Compound, Space group, Method, Elastic constant (C33) [GPa]
NiBi5, P4/mmm, ML-r²SCAN, 70
La3Mg11, Immm, ML-r²SCAN, 69
Y3Ta4Au2S16, C2/m, ML-r2SCAN+rVV10, 92
Hf4Th2V9Co9, Cm, ML-r²SCAN, 232
NiAl5, I4/mcm, ML-r²SCAN, 201
PdAsS4, P2/m, ML-r2SCAN+rVV10, 54
PrNi5B2, P4/mmm, ML-r²SCAN, 256
Ba10TiRu4O20, Fmm2, ML-r²SCAN, 202
VFe2Al3, P-3m1, ML-r²SCAN, 286
RhPdGe2, P21/m, ML-r²SCAN, 228
Y4BiAg2Zn, R-3m, ML-r²SCAN, 114
YbAuGe, P63mc, ML-r²SCAN, 93
C14H12F2N4S2, P-1, ML-r2SCAN+rVV10, 24
InO2, P1, ML-r²SCAN, 207
Ni2Ag3Sn5Te12Au3, P2/m, ML-r²SCAN, 78
ZrAuZn, P63mc, ML-r²SCAN, 175
Ca2IrAgC, P4/mmm, ML-r²SCAN, 338
CaRu2Sb2, I4/mmm, ML-r²SCAN, 144
Ba3SrTc4O12, Pmmm, ML-r²SCAN, 314
CaMg9Al3, C2/m, ML-r²SCAN, 82
Sr40YCu15O64, I-4m2, ML-r2SCAN+U, 177
Cu3VSeS3, R3m, ML-r2SCAN+rVV10, 93
SrAg2SnTe4, I222, ML-r2SCAN+rVV10, 40
VSc3, P321, ML-r²SCAN, 110